Estimated by a model fitted to DFT

Task: estimate the surrogate HSE06 result for one S atom in place of a host As atom adjacent to the Mn interstitial in cubic GaAs.
Answer: binding energy at E_F = the valence band's top -0.62 eV

Q: What does ML-predicted r2SCAN give for Ge interstitial in the +4 charge state in tetragonal ZrO2?
A: The rate-limiting migration barrier is 2.49 eV.

Q: What does surrogate HSE06 give for a complex of F occupying one C site and an interstitial Co atom at nearest-neighbour separation in 4H-SiC?
A: The binding energy with the Fermi level at the conduction band's bottom is 2.32 eV.

Q: What does ML-HSE06 give for As substituting for Ga next to the Nb_Ga substitutional defect in hexagonal GaN?
A: The binding energy of the +1 complex is 0.73 eV.